Approximate values from a learned model for materials that may not exist:

Calculations on hexagonal Rb<sub>3</sub>Y<sub>2</sub>Br<sub>9</sub> (P6<sub>3</sub>/mmc, hexagonal) with ML-r²SCAN+U+rVV10 yield a vibrational free energy at 100 K of 4 meV/atom. Calculations on trigonal CaMg<sub>2</sub>FeH<sub>8</sub> (P-3m1, trigonal) with ML-r2SCAN yield a vibrational free energy at 100 K of 153 meV/atom. Calculations on monoclinic Li<sub>7</sub>Ga<sub>3</sub>Se<sub>7</sub>S<sub>3</sub> (Cc, monoclinic) with ML-r2SCAN yield a vibrational free energy at 100 K of 35 meV/atom. With ML-r²SCAN+rVV10, we obtain for monoclinic PtOS (P2<sub>1</sub>/m, monoclinic) a vibrational free energy at 100 K of 59 meV/atom. With ML-r²SCAN+rVV10, we obtain for tetragonal Ba<sub>6</sub>Cd<sub>6</sub>ZrS<sub>14</sub> (I4/mcm, tetragonal) a vibrational free energy at 100 K of 23 meV/atom. With ML-r2SCAN, we obtain for trigonal SrZrWO<sub>6</sub> (P-31c, trigonal) a vibrational free energy at 100 K of 63 meV/atom. Calculations on ZnBeTe2 (Pmn21) with ML-r2SCAN yield a vibrational free energy at 100 K of 31 meV/atom. Calculations on tetragonal Na<sub>3</sub>MnBr<sub>5</sub> (I4/mcm, tetragonal) with ML-r²SCAN+U+rVV10 yield a vibrational free energy at 100 K of 11 meV/atom. Calculations on monoclinic Bi<sub>2</sub>PbSe<sub>4</sub> (C2/m, monoclinic) with ML-r²SCAN+rVV10 yield a vibrational free energy at 100 K of 7 meV/atom. Calculations on SrFe2(Sb2O7)2 (P-1) with ML-r²SCAN+U yield a vibrational free energy at 100 K of 69 meV/atom. With ML-r²SCAN+rVV10, we obtain for ZnCl2 (Pnnm) a vibrational free energy at 100 K of 25 meV/atom. Calculations on hexagonal Mo<sub>5</sub>O<sub>3</sub>B (P6<sub>3</sub>/mcm, hexagonal) with ML-r2SCAN yield a vibrational free energy at 100 K of 59 meV/atom. With ML-r²SCAN+U, we obtain for Li2MnO2 (P-3m1) a vibrational free energy at 100 K of 68 meV/atom. Calculations on genthelvite (Be<sub>3</sub>Zn<sub>4</sub>Si<sub>3</sub>O<sub>12</sub>S) with ML-r²SCAN+U yield a vibrational free energy at 100 K of 90 meV/atom. Calculations on hexagonal barium monogermanide (BaGe) (P6<sub>3</sub>/mmc, hexagonal) with ML-r²SCAN+rVV10 yield a vibrational free energy at 100 K of 10 meV/atom. With ML-r²SCAN+U, we obtain for BiTi2O5 (Cc) a vibrational free energy at 100 K of 61 meV/atom.